Q: What does ML-r2SCAN meta-GGA give for La4GaIr3O12 in P-4m2 (at 300 K)?
A: The isotopically pure lattice thermal conductivity is 5.7 W/(m K).

Task: estimate the ML-r2SCAN meta-GGA result for Li3In(BO3)2 in P2_1/c, no. 14 (T/K = 300).
Answer: isotopically pure lattice thermal conductivity 5.5 W/(m K)

Q: What does ML-r²SCAN+rVV10 give for Cd3SeTe2 in Fdd2, no. 43 (T/K = 300)?
A: The isotopically pure lattice thermal conductivity is 2.46 W/(m K).

Task: estimate the ML-r²SCAN+rVV10 result for Cs8Ba2CeThAs4P6 in P-1, no. 2.
Answer: mean lattice thermal conductivity with one isotope of each element at 300 K by the Boltzmann equation in r2SCAN 0.44 W/(m K)

Task: estimate the ML-r²SCAN+rVV10 result for InPS in Pbam, no. 55 (temperature: 300).
Answer: mean lattice thermal conductivity with one isotope of each element at 300 K by the Boltzmann equation in r2SCAN 6.9 W/(m K)

Task: estimate the ML-r²SCAN+rVV10 result for AsSb3S6 in C2/m, no. 12.
Answer: mean lattice thermal conductivity with one isotope of each element at 300 K by the Boltzmann equation in r2SCAN 1.31 W/(m K)

Task: estimate the ML-r2SCAN meta-GGA result for Rb2LiNd2HfCuS7 in P1.
Answer: mean lattice thermal conductivity with one isotope of each element at 300 K by the Boltzmann equation in r2SCAN 1.18 W/(m K)

Q: What does ML-r2SCAN meta-GGA give for LiInTeSe in I2_12_12_1, no. 24 (temperature: 300)?
A: The mean lattice thermal conductivity with one isotope of each element at 300 K by the Boltzmann equation in r2SCAN is 4.5 W/(m K).

Task: estimate the ML-r²SCAN+rVV10 result for ordered Hf0.6Zr0.4Ru2Se3.6S2.4 in P2_1/c, no. 14 (T/K = 300).
Answer: isotopically pure lattice thermal conductivity 5.3 W/(m K)

Task: estimate the ML-r2SCAN meta-GGA result for Ca2HfO4 in Pbam (at 300 K).
Answer: isotopically pure lattice thermal conductivity 9.1 W/(m K)

Q: What does ML-r²SCAN+rVV10 give for GeP2S6 in R3, no. 146 (T/K = 300)?
A: The isotopically pure lattice thermal conductivity is 6.1 W/(m K).

Q: What does ML-r²SCAN+rVV10 give for PbHfCl6 in R-3?
A: The mean lattice thermal conductivity with one isotope of each element at 300 K by the Boltzmann equation in r2SCAN is 0.72 W/(m K).